Surrogate-model predictions for known or invented materials:

ML-r²SCAN gives BaSbO2I in Cmcm (at 300 K) an upper cut-off frequency enclosing 90% of the integrated spectral thermal conductivity κ(ω) of 238 cm-1.